strontium zirconium vanadium oxide (Sr₂₄Zr₅VO₃₆) (space group P1̄) was studied in ML-r2SCAN, where its bulk modulus equals 99 GPa.

C₁₄H₁₈Br₂Ni₂Pd (space group P2₁/c) was studied in ML-r2SCAN+rVV10, where its bulk modulus equals 13.1 GPa.

ZnNiO3 (space group R-3) was studied in ML-r2SCAN, where its bulk modulus equals 205 GPa.

ZnMgCa₃As₂S₂ (space group R3m) was studied in ML-r2SCAN+rVV10, where its bulk modulus equals 62 GPa.

Within ML-r2SCAN, FeAgPd intermetallic (space group Cccm) is found to have a bulk modulus of 141 GPa.

Within ML-r2SCAN+rVV10, Rb4Mg3Cl10 (space group I4/mmm) is found to have a bulk modulus of 30.3 GPa.

Within ML-r2SCAN+rVV10, Cd5Se4S (space group R-3m) is found to have a bulk modulus of 75 GPa.

Be10Al5Cu5As8S12 (space group Pnma) was studied in ML-r2SCAN, where its bulk modulus equals 88 GPa.